ML-r2SCAN+U gives Ni9Ag9O20 (C2/m) (remark: without LO-TO splitting) a highest phonon wavenumber at q = 0 (without LO–TO splitting) of 614 cm⁻¹. ML-r²SCAN gives BaLaOsZr (F-43m, #216) a formation energy of 0.06 eV/atom. ML-r2SCAN+rVV10 predicts that a trigonal PtSe2(0001)/cubic ErAuSn(100) junction (remark: this method failed a lab check) has a work of separation (WoS) of 0.99 J/m^2. ML-r²SCAN gives AgAs4Ba3Ni17Y2 (Amm2, #38) an ω_p of 2.12 eV. ML-r²SCAN gives LaN4TaTi (P21/c, #14) an average electron effective mass of 0.66 mₑ. ML-r2SCAN+rVV10 predicts that the interface between Y(0001) and S-terminated Ti2SC(0001) (remark: this method failed a lab check) has an interfacial cleavage energy of 3.41 J/m^2. ML-r²SCAN predicts that C4GaZr6 (R-3m, #166) has a formation energy of -0.89 eV/atom. ML-r2SCAN+rVV10 predicts that In3S8SiTl3(2 0 -1) surface (Cc, #9) has a surface formation energy of 0.36 J/m^2. ML-r2SCAN+rVV10 predicts that Se2TbTl(11-20) surface (R-3m, #166) (remark: 4f levels left out) has an IP of 4.81 eV. ML-r2SCAN+rVV10 with HSE06 band edges gives a hexagonal MgB2(10-10)/monoclinic AlNbO4(110) stack (remark: this method failed a lab check) an n-type Schottky barrier of 0.68 eV. ML-r²SCAN predicts that CsAg4SbTe4 (C2) has an average electron effective mass of 0.42 mₑ. ML-r2SCAN with HSE06 band edges gives the YCu5–Ge(110) interface (remark: this method failed a lab check) an n-type Schottky barrier of 0.45 eV.